Estimates for ideal, clean interfaces

Gd$_3$NbO$_7$(010) covered by TiGa$_3$(112) by ML-predicted r2SCAN+rVV10 (remark: this method failed a lab check: work of separation) → separation work 1.1 J/m2